Zr<sub>3</sub>Sc/a-ZrO<sub>2</sub> interface by ML-r2SCAN (remark: a learned potential made the glass) => rigid work of separation 4.4 J m-2
Sr<sub>2</sub>Pd<sub>2</sub>ZnGa in No. 72 by ML-r2SCAN => bare plasma frequency ω<sub>pl</sub> 4.0 eV
a-(ZrO<sub>2</sub>)<sub>0.75</sub>(Y<sub>2</sub>O<sub>3</sub>)<sub>0.206</sub>(Ta<sub>2</sub>O<sub>5</sub>)<sub>0.044</sub> by ML-r2SCAN+rVV10 (remark: a learned potential made the glass) => Young's modulus E 130 GPa
Sn2Se3 in C2/m, (10-1) surface by ML-r2SCAN+rVV10 => surface energy σ 0.2 J m-2
La0.5Bi0.5Al0.75Sc0.25O3/KTa0.5Sb0.5O3 on SrHfO3(001) by an ML model of a dielectric-dependent hybrid + SOC (remark: this method failed a lab check) => hole barrier from La<sub>0.5</sub>Bi<sub>0.5</sub>Al<sub>0.75</sub>Sc<sub>0.25</sub>O<sub>3</sub> into KTa<sub>0.5</sub>Sb<sub>0.5</sub>O<sub>3</sub> 0.5 eV
ordered LiAl0.5Ga0.5Si2O6 in #14 by ML-r2SCAN => average electron effective mass 0.5 m_0
Al<sub>3</sub>Bi<sub>5</sub>O<sub>12</sub> in No. 217 by ML-r2SCAN and HSE06 => optical dielectric constant 4.2
ScHfO<sub>3</sub> in No. 2 by ML-r2SCAN+U (remark: without LO-TO splitting) => highest Γ-point phonon frequency 643 cm⁻¹